Compound & Space group & Functional & Remark & Result \\
\hline
Sc18Ir2Se9S6 & P1 & ML-DFT (r2SCAN) & probably metallic, and in good metals electrons carry most of the heat & minimum lattice thermal conductivity 0.91 W/(m K) \\
In4P2SeS & Pmmm & ML-DFT (r2SCAN) & - & resistivity times mean free path 18.6 ×10⁻¹⁶ Ω m² \\
Y2GeC2 & C2/m & ML-DFT (r2SCAN) & - & resistivity times mean free path along worst axis 92 ×10⁻¹⁶ Ω m² \\
BaAl2Fe3Rh4 & P4/mmm & ML-DFT (r2SCAN) & - & permittivity at 633 nm (ε1) 1.8 \\